| Crystal | Space group | Case | Method | Work function φ [eV] |
|---|---|---|---|---|
| La2Pd2Al | Fdd2 | (100) surface | ML-r²SCAN | 2.98 |